At the ML-DFT-r2SCAN level, a-(SiO$_2$)$_{0.964}$(Y$_2$O$_3$)$_{0.036}$ (remark: a learned potential made the glass) shows a predicted electronic gap counting tail states of 5.12 eV.

According to ML-DFT-r2SCAN, amorphous Si84Sc16 oxide (remark: a learned potential made the glass) has a predicted electronic gap counting tail states of 4.58 eV.